Estimates, from a fitted model

For each compound: ML-estimated volume per atom [Å³]; ML-estimated compression modulus [GPa]; ML-estimated melting point [K]; ML-estimated Debye temperature θ_D [K]; ML-estimated highest phonon frequency [cm⁻¹]
TiInRh = 16.99 140 1600 285 255
ZnPd2S3 = 18.26 80 1300 284 392
Ti2MnN (P63/mmc, No. 194) = 12.32 170 2000 560 609
Ba2NdTaO6 = 15.78 140 2700 355 797
Li3CrB2O6 = 8.99 80 1500 653 1232
Mg2Cr0.5B4Ru4.5 = 11.41 210 1700 497 683
NbFeNiSi = 12.66 210 1700 367 334
KCdH6C6ClO3 = 12.26 17 570 263 3130